Approximate values: calculated results with some random noise added.

When Cl on O's site next to Na on Cu's site in Cu2O (Pn-3m) is treated with approximate r²SCAN, the E_bind (positive means attraction) for Cl_O• + Na_Cu× ⇌ (Cl_O-Na_Cu)• is about 0.47 eV.
According to approximate r²SCAN, the upper bound on the 3D migration barrier for Fe interstitial migration in bulk 2H-MoS₂ (q=0, unpaired electrons: 2) (remark: By the program's test, r2SCAN's top is a crossing of two electronic states, and not a smooth saddle; In r2SCAN, at the highest saddle, 1.0 electrons are in levels that lie above the host's conduction edge or under 0.15 eV below it, so they may be the host's, and the defect may not hold this charge there) equals 3.61 eV.
The table lists the approximate r2SCAN with HSE06 band edges EF − Ev at the interface for Au3Cu on GaSb(001) (remark: this method failed its lab check) as 0.3 eV.
With exchange and correlation described by approximate HSE, the metastable E_CBM - E(+2/+1) for N on O's site next to interstitial H in beta-Ga2O3 (C2/m) is 2.8 eV.
Using approximate HSE, we find that the E_bind (positive means attraction) for neutral defects for Y-site Si complexed with the Y vacancy in cubic Y₂O₃ (Ia3̄, cubic) (remark: the host may rearrange around Si_Y–v_Y(0)) is about 4.3 eV.
The approximate HSE prediction for the E_bind (positive means attraction) for neutral defects of In on Zn's site next to S on O's site in wurtzite ZnO (P63mc) is about -0.12 eV.
Note that the approximate r²SCAN work of separation W_sep without relaxation for largely disordered La₃Cu deposited on a-Al₂O₃, with 4.5 interfacial O atoms per nm² (remark: a learned potential made the glass) is 3.29 J m-2.
With approximate r2SCAN (Ansatz, on VASP's structure, k points: 4), the electron injection barrier shift for the Si₀.₅Ge₀.₅/amorphous Ti₀.₅₀(Si,Ge)0.50 interface (sample 13) with B in place of Si at site 1 of layer 2 (neighboring atoms: 1 Ge and 3 Si) is about 0.2 eV.
We consider Se-site P complexed with the Se vacancy in 2H-WSe₂ (remark: at or just beyond a band edge in HSE06), for which the approximate HSE donor ionization energy (+1/0) is about 1.67 eV.
For a system consisting of Cu Σ5(310) GB + 3 O_i (sites 1, 2, 3), the approximate LDA (VASP, on a learned potential's structure) grain boundary segregation energy per defect is -1.4 eV.
The work of separation W_sep without relaxation for Ir3Y on amorphous SiO2 (remark: a learned potential made the glass), according to approximate r²SCAN, is 1.3 J m-2.
